Estimates, from a fitted model

Columns: ML-estimated band gap [eV]; ML-estimated highest phonon frequency [cm⁻¹]; ML-estimated thermal conductivity [W/(cm K)]
Ba4GaAgSe6, 2.31 228 0.0065
Ba4LaCrGe3Se13, 1.38 323 0.0057
BaHgGeS4, 3.12 429 0.0074
orthorhombic CsFeI3 (cesium iron iodide) (space group Cmcm), 2.39 197 0.0059
Ni0.73Fe0.27O, 2.98 463 0.125
B2.4H6C3.6, 5.49 3280 0.097
Cs1.7Rb0.3NaYCl6, 6.84 288 0.0071
Zn0.59Mg0.41O, 4.19 611 0.173